Approximate values from a learned model for possibly hypothetical materials

Within ML-DFT (r2SCAN), the (111) surface of LaOBr in P4/nmm is found to have a surface energy per unit area of 0.50 J/m^2.
Hf0.6Mg0.4O1.6 on GaAs was studied in ML-r2SCAN with hybrid band edges (remark: a learned potential made the glass; this method failed a lab check), where its conduction-band edge of Hf0.6Mg0.4O1.6 above that of GaAs equals 2.17 eV.
amorphous Ge44Te38Se18 was studied in ML-r2SCAN+rVV10 (remark: a learned potential made the glass), where its energy of formation equals 0.00 eV atom⁻¹.
the (11-1) TiCa2Se4 surface in #13 was studied in ML-DFT (r2SCAN), where its VBM depth below vacuum equals 5.31 eV.
Within ML-r2SCAN+U, Mn2P3O4F13 in #2 is found to have an effective mass of electrons of 15.1 m_0.
Within ML-r2SCAN+rVV10 with HSE06 band edges, a tetragonal BiOCl(001)/tetragonal SnF4(001) heterostructure is found to have a valence-band edge of BiOCl above that of SnF4 of 3.76 eV.
Within ML-r2SCAN+rVV10, amorphous (ZnO)0.611(Y2O3)0.236(B2O3)0.153 (remark: a learned potential made the glass) is found to have an energy of formation of -2.67 eV atom⁻¹.
Within ML-DFT (r2SCAN), Y8SiP3Se4 in #166 is found to have an elastic shear modulus of 56 GPa.
Within ML-r2SCAN+rVV10 with HSE06 band edges, P63mc BeO(10-10) on F-43m BN(110) is found to have a valence-band edge of BeO above that of BN of -1.51 eV.
hexagonal Nb2AlC(0001) grown on cubic Si(100) was studied in ML-r2SCAN+rVV10 (remark: this method failed a lab check), where its W_sep equals 3.94 J/m^2.
Within ML-r2SCAN+rVV10, C14H12O8S in #2 is found to have a predicted band gap Eg of 3.03 eV.
Within an ML model of a learned potential, amorphous V23Ge8S52Se17 is found to have a density of 3.27 g/cm³.